- rhombohedral Ga4C6O15 (R3): ML-DFT-r2SCAN Fröhlich polaron coupling constant for holes 9.4
- monoclinic AlV3O9 (Cc): ML-DFT-r2SCAN Fröhlich polaron coupling constant for holes 4.6
- monoclinic Zn24NbV15O64 (Cm): ML-DFT-r2SCAN Fröhlich polaron coupling constant for holes 4.9
- triclinic TiSn4O10 (P-1): ML-DFT-r2SCAN Fröhlich polaron coupling constant for holes 2.88